Machine-learned estimates follow: all values approximate what the named method would give, and none is a calculation or measurement. Some random noise has been added.

Estimated relaxed work of separation (impurity left on the energetically preferred surface) for Ru(0001)/Pd-terminated PdCoO₂(0001) with 1.5e15 atoms/cm² of chromium between film and substrate (remark: this method has passed no lab check, and failed one on pairs that react) (ML-estimated r2SCAN+rVV10): 5.95 J m⁻².
In the ML-estimated r2SCAN+rVV10 description of Ti(0001) on LaScO₃(010) with a sheet density of 7.1e14 nitrogen atoms per cm² between them (remark: this method failed a lab check: a work of adhesion's change between two substrates), the work of separation (relaxed, with the impurity staying on whichever surface gives the lower energy) is 2.5 J m⁻².
ML-estimated DFT (r2SCAN) relaxed film-substrate work of separation for the interface between Fe(110) and Zr-terminated ZrB₂(0001) containing sulfur at 2/3 monolayer coverage (remark: not checked against measurements): 2.8 J m⁻².
For the Al(111)-on-SrF₂(110) interface carrying chlorine at 0.18 monolayer coverage (remark: this method failed a lab check: a work of adhesion's change between two substrates), the ML-estimated r2SCAN+rVV10 work of separation (relaxed, with the impurity staying on whichever surface gives the lower energy) is 0.53 J m⁻².
With the ML-estimated r2SCAN+rVV10 functional, the work of separation for the Co(0001)/BaO(001) boundary decorated with an amount of boron equivalent to 0.20 ML (remark: this method failed a lab check: a work of adhesion's change between two substrates) works out to about 2.8 J m⁻².
Applied to the Cd(0001)/YF₃(010) junction incorporating carbon at 3/4 monolayer coverage (remark: this method failed a lab check: a work of adhesion's change between two substrates), ML-estimated r2SCAN+rVV10 gives the work of separation as 0.2 J m⁻².
ML-estimated r2SCAN+rVV10 work of separation (relaxed separated slabs minus the joined interface, per unit area, with the impurity on its preferred side) for the Bi(0001)/rutile-type SiO₂(110) interface after the addition of silicon impurities at 8.7e14 cm⁻² (remark: this method failed a lab check: a work of adhesion's change between two substrates): 0.6 J m⁻².
Within ML-estimated r2SCAN+rVV10, the film-substrate work of separation (including relaxation, with the impurity remaining on the surface where it is more stable) for Cu₃Au(111) in contact with rutile-type TiO₂(110) across an interface containing 1.4e15 atoms/cm² of hydrogen (remark: this method failed a lab check: a work of adhesion's change between two substrates) comes to 1.0 J m⁻².
Next is an interface holding 5.9 oxygen atoms per square nanometre between TiAl(101) and TaN-terminated Ta₂N(112̄1) (remark: not checked against measurements), where ML-estimated DFT (r2SCAN) puts the work of separation at 2.00 J m⁻².
The ML-estimated r2SCAN+rVV10 result for the impurity-modified work of separation of an interface holding carbon at an areal density of 10.0 nm^-2 between Rh(001) and β-silicon nitride-type Si₃N₄(0001) (remark: this method failed its lab check) is 3.2 J m⁻².
The ML-estimated DFT (r2SCAN) data give the relaxed work of separation (cost per unit area of detaching the film, with the impurity on the more favourable face) for Sn(100) in contact with Mo₅Si₃(101) across an interface containing 5.8e14 atoms/cm² of oxygen (remark: not checked against measurements) as about 1.3 J m⁻².
In this work, the work of separation for a layer of W(110) on a substrate of Ni₂Si(210) with 7.3 atoms of hydrogen per square nanometre sandwiched between them (remark: not checked against measurements) at the ML-estimated DFT (r2SCAN) level is 2.8 J m⁻².
Going by ML-estimated DFT (r2SCAN), the relaxed work of separation for Au(111) on RuO₂(101) with 0.85 ML of boron trapped beneath the film (remark: not checked against measurements) should be about 1.25 J m⁻².
Our ML-estimated r2SCAN+rVV10 estimate of the relaxed separation work (lower of the values for leaving the impurity on the film or on the substrate) for Au(111)/NiGe(011) with 2.8 atoms/nm² of nitrogen between film and substrate (remark: this method has passed no lab check, and failed one on pairs that react) is 1.54 J m⁻².
Evaluating the relaxed work of separation (impurity left on the energetically preferred surface) for a film of Sb(0001) on MoO₂(010) with an amount of sulfur equivalent to 2.00 ML at the interface (remark: not checked against measurements) with ML-estimated DFT (r2SCAN) gives about 0.0 J m⁻².
The relaxed film-substrate work of separation for the Ru(0001)/YF₃(001) junction incorporating 8.0e14 manganese atoms per square centimetre (remark: not checked against measurements), according to ML-estimated DFT (r2SCAN), is about 0.76 J m⁻².
ML-estimated DFT (r2SCAN) relaxed work of separation (cost per unit area of detaching the film, with the impurity on the more favourable face) for Ta(110) bonded to MgO(110) with sulfur at an areal density of 10.3 nm^-2 in between (remark: not checked against measurements): 0.7 J m⁻².
